Estimated by a model fitted to DFT

## P6₃/mmc Pm(0001) on top of Im-3m W(110)
ML-r²SCAN+rVV10 results
work of separation: 3.4 J/m²

## P63/m Nb3Se4(11-20) on Fd-3m MgCu2(100)
ML-r²SCAN+rVV10 results
work of separation: 1.2 J/m²